A fitted model's guesses for known or invented materials (not first-principles results)

| crystal | symmetry | case | method | result |
|---|---|---|---|---|
| Tb₄HfGa₁₅ | R-3m, No. 166 | Ga vacancy diffusion, path: the easiest | ML-r²SCAN on a learned potential's paths | migration energy 0.38 eV |
| Y₇ScAlSb₇S₂₄(100) | P-1, No. 2 | - | ML-DFT (r2SCAN) | valence band maximum below the vacuum level 5.67 eV |